Formula, Space group, Theory, Result
"Si (001)/TiRh3 interface, with segregated W", -, ML-r2SCAN, interfacial energy -0.59 J/m^2
ordered RbSi0.5Sn0.5S2, "C2/c, No. 15", ML-HSE06, predicted band gap 3.07 eV